Surrogate-model predictions for possibly hypothetical materials (not simulated directly):

Hf₃Se₅ (hafnium selenide) in P31m, no. 157 was studied in ML-r2SCAN+rVV10, where its bulk modulus equals 42.6 GPa.

Sr₃ZrNb₅Zn₃Co₃Pt₃ in P1, no. 1 was studied in ML-r2SCAN, where its bulk modulus equals 105 GPa.

AgRuO₃ (silver ruthenium oxide) in P2, no. 3 was studied in ML-r2SCAN, where its bulk modulus equals 126 GPa.

PbHfO₄ (lead hafnium oxide) in Cmmm, no. 65 was studied in ML-r2SCAN, where its bulk modulus equals 184 GPa.